{"formula": "Co3La4", "sg": "I-43d, cubic", "xc": "ML-r²SCAN", "remark": "without LO-TO splitting", "ω_max(Γ) [cm^-1]": 160}
{"formula": "monolayer PbI2 on Os(0001)", "xc": "ML-r²SCAN+rVV10 with HSE06 band edges", "remark": "this method failed a lab check", "barrier height Φ_Bn [eV]": 0.24}
{"formula": "Cu2Mn3P4O14", "sg": "P-1, triclinic", "xc": "ML-HSE06", "estimated E_g [eV]": 2.99}
{"formula": "CaTiO3(100)/V(110) interface", "xc": "ML-r²SCAN+rVV10 with HSE06 band edges", "barrier height Φ_Bn [eV]": -0.01}